Machine-learning estimates, not calculations

| compound | symmetry | system | theory | result |
|---|---|---|---|---|
| monoclinic HfO2 | - | one F atom in an interstitial position immediately neighbouring the C_i defect | ML-estimated HSE06 | binding energy associated with C_i(-3) + F_i(-1) → C_i–F_i(-4) -0.18 eV |
| 4H-SiC | P63mc | Mg on Si's site next to interstitial F | ML-predicted HSE06 | binding energy in the neutral charge state 3.21 eV |
| hafnon, HfSiO4 | - | Cl on O's site next to Ta on Hf's site | ML-predicted HSE06 | binding energy at E_F = mid-gap -0.25 eV |
| wurtzite GaN | - | complex of Cd in place of one Ga atom and a Sr atom occupying a Ga site | estimated HSE06 | binding energy associated with Cd_Ga(0) + Sr_Ga(0) → Cd_Ga–Sr_Ga(0) 0.43 eV |
| wurtzite BeO | - | complex of a single Co interstitial and Sb on the Be sublattice at nearest-neighbour separation | estimated HSE06 | pair binding energy at total charge +3 -1.33 eV |
| β-Ga2O3 | C2/m | substitutional Na on the Ga sublattice paired with interstitial F | ML-HSE06 | charge-conserving binding energy for Na_Ga(+1) + F_i(0) → Na_Ga–F_i(+1) 1.49 eV |
| zinc-blende BAs | - | Fe on B's site next to N on As's site | ML-HSE06 | binding energy evaluated at the conduction band's bottom 1.02 eV |
| wurtzite AlN | P63mc | nearest-neighbor pair of P substituting for N and Ga at an Al site | surrogate HSE06 | pair binding energy for a Fermi level at the valence band's top 0.43 eV |
| cubic diamond (C) | - | one Ge atom in place of a host C atom next to the Na interstitial | ML-HSE06 | binding energy (positive if they attract) (between neutral defects) -0.12 eV |
| diamond-cubic Ge | - | complex of a Li interstitial and an extra, interstitial Na atom | estimated HSE06 | E_B (neutral) 0.05 eV |
| Hf0.5Zr0.5O2 in hafnia's polar orthorhombic form, with Hf and Zr in alternate (001) planes | - | rhenium substituting for zirconium beside nitrogen replacing an oxygen atom | ML-estimated HSE06 | binding energy (positive if they attract) (N_O(-1) + Re_Zr(+3) → N_O–Re_Zr(+2)) 1.66 eV |
| alpha-Al2O3 | - | complex of substitutional O on the Al sublattice and a S atom occupying an O site | surrogate HSE06 | binding energy (positive if they attract) (O_Al(-1) + S_O(0) → O_Al–S_O(-1)) 2.77 eV |
| monoclinic ZrO2 | P21/c | Ni on Zr's site next to interstitial Cu | surrogate HSE06 | binding energy (positive if they attract) (Fermi level at the host's own trapped hole's level) 0.22 eV |
| zinc-blende GaAs | - | Ca on Ga's site next to Ti on Ga's site | ML-estimated HSE06 | energy gain upon Ca_Ga(-1) + Ti_Ga(+1) → Ca_Ga–Ti_Ga(0) 0.4 eV |
| c-BN | - | Se at a site normally held by N with Re substituting for B as its nearest neighbour | ML-HSE06 | reaction energy gain for Re_B(-1) + Se_N(-1) → Re_B–Se_N(-2) 2.28 eV |
| rhombohedral LaAlO3 | R-3c | Ag_Al-Sr_La complex | estimated HSE06 | binding energy with the Fermi level at mid-gap -0.23 eV |
| c-Si | - | nearest-neighbor pair of a Mn_i interstitial and Sb on the Si site | estimated HSE06 | energy released by the reaction Sb_Si(+1) + Mn_i(+1) → Sb_Si–Mn_i(+2) -0.22 eV |
| zinc-blende SiGe | F-43m | complex of O replacing a Si atom and Sn at a Ge site, an ordered alloy | ML-HSE06 | neutral complex dissociation energy 0.73 eV |
| rutile SnO2 | - | Li on the Sn site paired with a Sb_Sn substitution | estimated HSE06 | binding energy (positive if they attract) (between neutral defects) 2.71 eV |
| zinc-blende GaSb | - | interstitial Cl next to interstitial Cu | ML-predicted HSE06 | binding energy of the 0 complex 0.48 eV |
| wurtzite ZnO | - | Al_Zn substitution next to silicon substituting for oxygen | estimated HSE06 | binding energy (positive if they attract) (Al_Zn(+1) + Si_O(+4) → Al_Zn–Si_O(+5)) -1.6 eV |
| CuAu-I ordered InGaAs2 | P-4m2 | single N atom replacing As and Si substituting for In on neighbouring sites, an ordered alloy | ML-HSE06 | energy released by the reaction N_As(0) + Si_In(+1) + 2 e⁻ → N_As–Si_In(-1) -0.1 eV |
| zinc-blende ZnSe | F-43m | F_i-H_i complex | surrogate HSE06 | equilibrium binding energy at the conduction band's bottom -0.26 eV |
| rutile TiO2 | - | C_O substitutional defect adjacent to one Sn atom in place of a host Ti atom | surrogate HSE06 | neutral binding energy 0.13 eV |